Values estimated by a neural network for known or invented materials (not first-principles results):

Q: What does ML-HSE06 give for BaIn₂O₂S₂ (Cccm)?
A: The electronic permittivity is 4.42.

Task: estimate the ML-r²SCAN result for LaSbSiO₆ (P3̄1c).
Answer: electronic permittivity 3.59

Task: estimate the ML-r2SCAN0 result for Be₃₅IrO₃₆ (P3m1).
Answer: electronic permittivity 3.00

Task: estimate the ML-HSE06 result for MgWO₄ (Pbcn).
Answer: electronic permittivity 3.99